ML estimates:

| Formula | Functional | Unrelaxed work of separation [J/m²] |
|---|---|---|
| monolayer HfSe2 supported on TaSe2 | ML-r²SCAN+rVV10 | 0.26 |
| monolayer GaTe supported on CoSi2(111) | ML-r²SCAN+rVV10 | 0.33 |
| monolayer Bi2Se3 supported on Ru(10-11) | ML-r²SCAN+rVV10 | 4.14 |
| monolayer MoS2 supported on CoSi2(111) | ML-r²SCAN+rVV10 | 0.37 |
| monolayer GeS supported on Td-WTe2 | ML-r²SCAN+rVV10 | 0.30 |
| monolayer ZrS3 supported on Ir(110) | ML-r²SCAN+rVV10 | 3.42 |
| monolayer WS2 supported on Ag(111) | ML-r²SCAN+rVV10 | 0.63 |
| monolayer SnS supported on TiTe2 | ML-r²SCAN+rVV10 | 0.33 |
| monolayer GeS supported on RuO2(110) | ML-r²SCAN+rVV10 | 2.06 |
| monolayer α-In2Se3 (tetrahedral In down) supported on NbSe2 | ML-r²SCAN+rVV10 | 0.24 |
| monolayer ZrS2 supported on Pd(100) | ML-r²SCAN+rVV10 | 1.79 |
| monolayer HfS2 supported on TaC(100) | ML-r²SCAN+rVV10 | 1.04 |